Throughout this document, values are a machine-learned model's estimates of what the named functional would produce, not calculations or measurements. Some random noise has been added.

For the binding energy (energy released when two neutral defects form a neutral pair) for rutile GeO2 with the C_O substitutional defect sitting right next to a single Fe interstitial, the ML-predicted HSE06 value is 3.77 eV.
Our ML-predicted HSE06 estimate of the binding energy for Sb on the Se sublattice and one Mn atom in place of a host W atom in adjacent positions in the monolayer WSe2 lattice (remark: all defects neutral) is 1.47 eV.
Question: For a layer of Rh(111) on a substrate of TiO2(110) (rutile structure) with Cl at 2.6 atoms per nm² sandwiched between them (remark: this method failed a lab check: a work of adhesion's change between two substrates), what is the interfacial work of separation in ML-predicted r2SCAN+rVV10? Answer: 0.5 J/m².
The entry for Si (Fd-3m) containing the H interstitial attached to a complex of one vacancy and two Ga on adjoining lattice sites records the ML-predicted HSE06 sequential binding energy (energy with which the preformed neutral cluster holds one further neutral interstitial) as about 2.40 eV.
In ML-predicted HSE06, the binding energy associated with a defect pair in rhombohedral LaAlO3 with Pt at an interstitial site next to a single Sb atom replacing O (remark: all defects neutral) is about 3.9 eV.
Note that the ML-predicted HSE06 defect-defect binding energy for B occupying one Cu site and a single O vacancy on neighbouring sites in Cu2O (Pn-3m) (remark: all defects neutral) is about 0.9 eV.
Entry for S substituting for Si where Pd (fcc) meets Si(001) (remark: an idealized interface): ML-predicted r2SCAN segregation energy (energy change on moving the dopant from inside the semiconductor to its most stable interface site) = -2.4 eV.
The solute segregation energy (energy with the dopant at its preferred interface site less that with it in the semiconductor) that ML-predicted r2SCAN assigns to the NiP/Si(110) heterointerface hosting Sn on the Si sublattice (remark: an idealized interface) is -0.6 eV.
The neutral-pair binding energy (positive when the pair is more stable than its separate neutral parts) that ML-predicted HSE06 assigns to Ba occupying one Si site and the Li_i defect in adjacent positions in the SiO2 lattice is 6.96 eV.
Checked the ML-predicted r2SCAN relaxed separation work (lower of the values for leaving the impurity on the film or on the substrate) for W(110) bonded to S-ended 211 MAX-type Ti2SC(0001) with Al at 0.50 monolayer coverage in between (remark: not checked against measurements) and got 1.50 J/m2.
The table lists the ML-predicted r2SCAN+rVV10 interfacial work of separation for a layer of W(110) on a substrate of Fe2P-type Pd2Si(10-11) with C at a dose of 1.2e15 cm^-2 sandwiched between them (remark: this method has passed no lab check, and failed one on pairs that react) as about 2.32 J/m².
The table lists the ML-predicted r2SCAN work of adhesion (energy per area to part the interface into relaxed surfaces, leaving the impurity where the energy is lower) for Nb(110) on Si-ended X1 oxyorthosilicate-type La2SiO5(010) with 7.3 atoms of Cl per square nanometre where the two meet (remark: not checked against measurements) as about 0.07 J/m2.
For a system consisting of a vacant O site and substitutional P on the O site on neighbouring sites in Y2O3 (Ia-3), the ML-predicted HSE06 neutral-pair binding energy (positive when the pair is more stable than its separate neutral parts) is 5.08 eV.
